At the ML-r²SCAN level, LaHoInN3 in Cmc21 shows a shear modulus of 59 GPa.